Predictions of a model fitted to DFT for real and hypothetical materials (not first-principles results):

amorphous Lu0.9Ta0.1O0.97N0.42 on GaN / ML-r²SCAN with hybrid band edges (remark: a learned potential made the glass; this method failed a lab check) / electron barrier: 1.0 eV
amorphous Hf0.7Y0.3O1.85 on SiGe / ML-r²SCAN with hybrid band edges (remark: a learned potential made the glass; this method failed a lab check) / electron barrier: 2.1 eV
InP/Cu2P2O7 interface / ML-r²SCAN with hybrid band edges (remark: a learned potential made the glass; this method failed a lab check) / electron barrier: 2.9 eV
InAs/Ti0.7Al0.3O1.85 interface / ML-r²SCAN with hybrid band edges (remark: a learned potential made the glass; this method failed a lab check) / electron barrier: 2.2 eV
InP/PTaO5 interface / ML-r²SCAN with hybrid band edges (remark: a learned potential made the glass; this method failed a lab check) / electron barrier: 2.3 eV
4H-SiC/Al0.9Ti0.1O1.55 interface / ML-r²SCAN with hybrid band edges (remark: a learned potential made the glass; this method failed a lab check) / electron barrier: 0.7 eV
InAs/Al0.7Pr0.3O1.09N0.27 interface / ML-r²SCAN with hybrid band edges (remark: a learned potential made the glass; this method failed a lab check; 4f levels left out) / electron barrier: 3.1 eV
amorphous Ge2Sb2O9 on monolayer WSe2 / ML-r²SCAN with hybrid band edges (remark: a learned potential made the glass; this method failed a lab check) / electron barrier: -1.0 eV
amorphous Pr0.8Sc0.2O1.5 on GaN / ML-r²SCAN with hybrid band edges (remark: a learned potential made the glass; this method failed a lab check; 4f levels left out) / electron barrier: 1.5 eV
amorphous La0.6Y0.4O0.91N0.39 on 4H-SiC / ML-r²SCAN with hybrid band edges (remark: a learned potential made the glass; this method failed a lab check) / electron barrier: -0.4 eV
GaN/Hf2Zr2O9 interface / ML-r²SCAN with hybrid band edges (remark: a learned potential made the glass; this method failed a lab check) / electron barrier: 1.6 eV
4H-SiC/PrBO3 interface / ML-r²SCAN with hybrid band edges (remark: a learned potential made the glass; this method failed a lab check; 4f levels left out) / electron barrier: 1.2 eV
amorphous Hf0.6La0.4O1.8 on Si3Ge / ML-r²SCAN with hybrid band edges (remark: a learned potential made the glass; this method failed a lab check) / electron barrier: 2.0 eV
amorphous Al0.8Ge0.2O1.16N0.29 on GaN / ML-r²SCAN with hybrid band edges (remark: a learned potential made the glass; this method failed a lab check) / electron barrier: 1.8 eV
monolayer WSe2/Ti0.7Ga0.3O1.85 interface / ML-r²SCAN with hybrid band edges (remark: a learned potential made the glass; this method failed a lab check) / electron barrier: -0.1 eV
monolayer MoTe2/La0.9B0.1O1.5 interface / ML-r²SCAN with hybrid band edges (remark: a learned potential made the glass; this method failed a lab check) / electron barrier: 3.2 eV
monolayer MoTe2/PYO4 interface / ML-r²SCAN with hybrid band edges (remark: a learned potential made the glass; this method failed a lab check) / electron barrier: 2.7 eV
GaN/Sm0.8Ti0.2O1.6 interface / ML-r²SCAN with hybrid band edges (remark: a learned potential made the glass; this method failed a lab check; 4f levels left out) / electron barrier: 1.4 eV
amorphous Nb0.6Ge0.4O2.3 on GaN / ML-r²SCAN with hybrid band edges (remark: a learned potential made the glass; this method failed a lab check) / electron barrier: 1.1 eV
4H-SiC/Ta0.8La0.2O2.3 interface / ML-r²SCAN with hybrid band edges (remark: a learned potential made the glass; this method failed a lab check) / electron barrier: 0.4 eV
monolayer MoSe2/Al2O3 interface / ML-r²SCAN with hybrid band edges (remark: a learned potential made the glass; this method failed a lab check) / electron barrier: 1.7 eV
GaSb/La0.6Y0.4O1.5 interface / ML-r²SCAN with hybrid band edges (remark: a learned potential made the glass; this method failed a lab check) / electron barrier: 2.2 eV
GaN/B0.8Ge0.2O1.6 interface / ML-r²SCAN with hybrid band edges (remark: a learned potential made the glass; this method failed a lab check) / electron barrier: 3.6 eV
monolayer MoTe2/Hf0.9Ga0.1O1.95 interface / ML-r²SCAN with hybrid band edges (remark: a learned potential made the glass; this method failed a lab check) / electron barrier: 1.6 eV